1. MgTe/ZnxCd1−xTe (x = 0.4375) heterojunction, (001) orientation, at the in-plane lattice constant of CdTe: ML-HSE06 + SOC (remark: this method failed a lab check) Ec(second layer) - Ec(first layer) -0.85 eV
2. β-AlInxGa1−xO3 (x = 0.25)/β-Ga2O3 heterojunction, (010) orientation, at the in-plane lattice constant of β-Al1.25Ga0.75O3: an ML model of a dielectric-dependent hybrid + SOC (remark: this method failed a lab check) Ec(second layer) - Ec(first layer) -0.62 eV
3. Ag2SiF6 [P-3m1], (10-12) surface: ML-r2SCAN+rVV10 ionization potential (IP) 7.55 eV
4. CrLaLi2S4 [C2/m, no. 12]: ML-r2SCAN and r2SCAN+rVV10 high-frequency dielectric constant 6.73
5. ordered Mg0.5Cd0.5Te [P-4m2, no. 115], Ag incorporated on the Cd sublattice: ML-r2SCAN+rVV10 with HSE06 band edges (remark: further charges may be stable) acceptor level (0/1-) above Ev 0.52 eV
6. CdMg21LiSb4 [P4/nmm, no. 129]: ML-r2SCAN resistivity ρ at 300 K 19.8 μΩ·cm
7. Zn(0001)/SrMoO4(001) (scheelite type) stack: ML-r2SCAN+rVV10 with HSE06 band edges n-type Schottky barrier height 0.88 eV
8. amorphous As26Si12Se62: ML-r2SCAN+D3 (remark: a learned potential made the glass) E_form -0.16 eV per atom
9. SiHfTiAlON glass (16.7 at.% Si, 7.6 at.% Hf, 7.2 at.% Ti, 6.4 at.% Al, 41 at.% O and 21.1 at.% N): ML-r2SCAN+rVV10 (remark: a learned potential made the glass) material density 4.59 g/cm3
10. AlGaN2(000-1) covered by W5Si3: ML-r2SCAN with HSE06 band edges (remark: this method failed a lab check) n-type Schottky barrier height 1.09 eV
11. Cu16Ga2Zn2MnMg [C2/m, no. 12]: ML-r2SCAN Drude plasma energy ħΩ_p 5.70 eV
12. Ir4Rb5O6F9 [Cm, no. 8]: ML-GW (G₀W₀@r2SCAN) predicted band gap 1.46 eV